Within ML-r2SCAN+rVV10, Ba35NaMgBi43 [Fdd2] is found to have a shear modulus μ of 15 GPa.
The (20-21) surface plane of Zr3GaAs4Pt4 [P-62m] was studied in an ML model of the study of adsorption in HSE06+D4 (starting from r2SCAN's structures), where its HSE06+D4 adsorption energy of hydrogen equals -0.7 eV.
dicalcium diarsenate (Ca2As2O7) [Imma] was studied in ML-r2SCAN meta-GGA, where its compression modulus equals 175 GPa.
Pd(001) in contact with C(0001) (graphite type) was studied in ML-r2SCAN+rVV10 (remark: this method failed a lab check), where its work of separation W_sep equals 0.7 J/m2.